Machine-learning estimates, not calculations

[estimated HSE06] monoclinic HfO2, Nb on Hf's site next to W on Hf's site: binding energy of the pair in charge state -1 = 0.08 eV
[estimated HSE06] 4H-SiC, complex of Be at a Si site and Pt replacing a Si atom: fixed-charge binding energy (q = +1) = 0.93 eV
[ML-predicted HSE06] rutile GeO2, C on O's site next to interstitial Ni (remark: shallow levels aren't counted): location of ε(+1/0) above the valence band edge = 2 eV
[estimated HSE06] rutile TiO2 (P42/mnm), complex of substitutional Ba on the Ti sublattice and Si replacing an O atom: binding energy (positive if they attract) (Ba_Ti(-2) + Si_O(+6) → Ba_Ti–Si_O(+4)) = 1.51 eV